Machine-learning estimates, not calculations

formula & theory & remark & work of separation [J/m^2] \\
\hline
Sr-terminated SrVO$_3$(001) with an Y(0001) overlayer & estimated r²SCAN+rVV10 & this method has passed no lab check, and failed one on pairs that react & 1.36 \\
Fm-3m ScB12(111) on Fm-3m Rh(111) & estimated r²SCAN+rVV10 & - & 5.91 \\
P213 CoSi(110) on C2/m CuAl(11-2) & estimated r²SCAN+rVV10 & - & 3.02 \\
ReO$_3$(110) with a Pt$_3$Sn(111) overlayer & estimated r²SCAN+rVV10 & this method has passed no lab check, and failed one on pairs that react & 0.55 \\
NbC(001) with a V(110) overlayer & estimated r²SCAN+rVV10 & this method has passed no lab check, and failed one on pairs that react & 4.36 \\
InGaAs$_2$(112) [P$\bar{4}$m2] [zincblende (110)] on Cu$_2$O(110) [Pn$\bar{3}$m] & estimated r²SCAN+rVV10 & - & 1.31 \\
AlInP$_2$(112) [P$\bar{4}$m2] [zincblende (110)] on NaMgF$_3$(010) [Pnma] & estimated r²SCAN+rVV10 & - & 0.53 \\
FeCo(110) [Pm$\bar{3}$m] on NiB(111) [Cmcm] & estimated r²SCAN+rVV10 & - & 4.56 \\
R-3 CaSnO3(10-14) on P-4m2 Ga2AsP(100) [zincblende (110)] & estimated r²SCAN+rVV10 & - & 1.27 \\
Zr$_5$Te$_6$(11$\bar{2}$0) [P$\bar{3}$m1] on TmAu(100) [Pm$\bar{3}$m] & estimated r²SCAN+rVV10 & - & 2.06 \\
YSi$_2$(101) [I4$_1$/amd] on AuI(001) [P4$_2$/ncm] & estimated r²SCAN+rVV10 & this method failed a lab check: work of separation & 0.89 \\
HfMo$_2$(110) [Fd$\bar{3}$m] on Sr$_2$GeSe$_4$(010) [Ama2] & estimated r²SCAN+rVV10 & this method failed a lab check: work of separation & 2.11 \\
Pmn21 WTe2(001) on Cmcm NbB(001) & estimated r²SCAN+rVV10 & - & 1.27 \\
HfSe$_2$(0001) [P$\bar{3}$m1] on NaNO$_3$(0001) [R$\bar{3}$c] & estimated r²SCAN+rVV10 & - & 0.18 \\
I4/m Nb21S8(100) on P63/m Nb3S4(11-20) & estimated r²SCAN+rVV10 & - & 2.18 \\
Fm-3m ThP(100) on Pm-3m TmMg(100) & estimated r²SCAN+rVV10 & - & 1.94 \\